Estimates, from a fitted model

compound | ML-estimated bulk modulus B [GPa]
PtRuO₃ 251
B₃.₇₉₉₈N₀.₄₂₂₂O 181
LaMoFe 84
Ba0.9Sr2.1SiO 49.6
TiH₄N₄O₁₀ 17.4
NiF 104
K₀.₂Ag₁.₈MgGe₂O₆ 91
DyNiO3 185
Cs2Ti2CuO6 56
TaMgTiHf 96
Ga₈Eu₃Na₂ 41.6
Fe2TeO4 74
Sn₄Fe₆Mn 93
BaH₂S₂ 21.1
As₃Nd₃O₁₅Ta₄Zn₅ 118
P₀.₇As₀.₃ 29.3
Co4Br2O9 [P-3c1] 74
Mg₀.₀₈Al₁.₉₉Zn₀.₇₃₂₆Fe₀.₁₈Pd₀.₀₀₇₄O₄ 211
Fe₂Se₃O₈ 31.4
Zr₅Si₀.₆Ge₂.₄ 125
SnMo₅B₂ 247
Al₂Br₉Cd₃Cl₃ 13.2
Na₁.₀₀₂Al₀.₉₇₂₈Ga₀.₀₅₁₂Si₁.₉₇₉O₆ 137
NdNiCo [P63/mmc] 91